Calculated results with some random noise added

Compound; Symmetry; Case; Functional; Result
alpha-quartz silica; -; pair made of phosphorus substituting for silicon and sulfur substituting for oxygen; approximate HSE; double donor level (2+/+) above Ev 0.32 eV
monoclinic hafnium oxide; P21/c; pair made of nitrogen substituting for oxygen and tantalum substituting for hafnium; approximate HSE; acceptor level (0/-) above Ev 4.87 eV
monoclinic zirconia; -; pair made of tantalum substituting for zirconium and yttrium substituting for zirconium; approximate HSE; donor level (+/0) above Ev 0.27 eV